Approximate values from a learned model for possibly hypothetical materials.

Calculations on RbNaSe (space group R-3) with ML-DFT-r2SCAN (remark: without LO-TO splitting) yield a highest phonon wavenumber at q = 0 (without LO–TO splitting) of 183 cm^-1.
Calculations on Cs2Ca2TeAs4Se12 (space group Pm) with ML-r2SCAN+rVV10 (remark: without LO-TO splitting) yield a highest phonon wavenumber at q = 0 (without LO–TO splitting) of 315 cm^-1.
With ML-DFT-r2SCAN, we obtain for Cs<sub>3</sub>LiF<sub>4</sub> (space group #12) (remark: without LO-TO splitting) a highest phonon wavenumber at q = 0 (without LO–TO splitting) of 477 cm^-1.
Calculations on Na<sub>2</sub>CaF<sub>8</sub> (space group #8) with ML-DFT-r2SCAN (remark: without LO-TO splitting) yield a highest phonon wavenumber at q = 0 (without LO–TO splitting) of 609 cm^-1.
Calculations on lithium orthoniobate (space group #13) with ML-r2SCANh (remark: without LO-TO splitting) yield a highest phonon wavenumber at q = 0 (without LO–TO splitting) of 807 cm^-1.
With ML-r2SCAN+rVV10, we obtain for BaMo<sub>3</sub>Se<sub>3</sub> (space group #176) (remark: without LO-TO splitting) a highest phonon wavenumber at q = 0 (without LO–TO splitting) of 290 cm^-1.
Calculations on C<sub>13</sub>H<sub>19</sub>ClO<sub>3</sub> (space group #4) with ML-r2SCAN+rVV10 (remark: without LO-TO splitting) yield a highest phonon wavenumber at q = 0 (without LO–TO splitting) of 3202 cm^-1.
Calculations on Cs3Rb2Tc5F40 (space group P-4m2) with ML-DFT-r2SCAN (remark: without LO-TO splitting) yield a highest phonon wavenumber at q = 0 (without LO–TO splitting) of 747 cm^-1.
Calculations on AgZn2AlTe4 (space group I-4) with ML-DFT-r2SCAN (remark: without LO-TO splitting) yield a highest phonon wavenumber at q = 0 (without LO–TO splitting) of 299 cm^-1.
Calculations on NiAsBiO5 (space group Pmn21) with ML-r2SCAN+U+rVV10 (remark: without LO-TO splitting) yield a highest phonon wavenumber at q = 0 (without LO–TO splitting) of 839 cm^-1.
With ML-DFT-r2SCAN, we obtain for MgCrIrO<sub>6</sub> (space group #2) (remark: without LO-TO splitting) a highest phonon wavenumber at q = 0 (without LO–TO splitting) of 748 cm^-1.
With ML-DFT-r2SCAN, we obtain for CsAgPtF<sub>6</sub> (space group #149) (remark: without LO-TO splitting) a highest phonon wavenumber at q = 0 (without LO–TO splitting) of 558 cm^-1.